# Predictions of a model fitted to DFT (not first-principles results)

| crystal | symmetry | functional | imaginary dielectric function ε2 (interband only) at 5 eV |
|---|---|---|---|
| orthorhombic Mn₂Rh₈Sb | Amm2 | ML-r²SCAN | 6.95 |
| orthorhombic LaSeGa₄ | Pmma | ML-r²SCAN | 7.39 |
| rhombohedral ordered ScGa₀.₂₅In₀.₇₅ | R3̄m | ML-r²SCAN | 9.1 |
| orthorhombic Y₂Au₃ | Immm | ML-r²SCAN | 7.32 |
| tetragonal Y₃Ag₂Cu | P4/mmm | ML-r²SCAN | 6.12 |
| hexagonal Zr₃IrAl₃Ge₂ | P6̄2m | ML-r²SCAN | 11.8 |
| orthorhombic Al₁₃Zn₃ | Amm2 | ML-r²SCAN | 1.38 |
| orthorhombic NbPt₆Rh₅ | Cmmm | ML-r²SCAN | 5.75 |
| monoclinic La₄TaPtSe₂ | P2/m | ML-r2SCAN+rVV10 | 8.42 |
| tetragonal La₂Y₃Sn₁₂Te₂₅C₈ | I4/m | ML-r2SCAN+rVV10 | 8.03 |
| tetragonal Y₈As₄PSe₆O₄ | P4/mmm | ML-r²SCAN | 7.38 |
| Ba2Ni2RhGe2 | Pmma | ML-r²SCAN | 5.38 |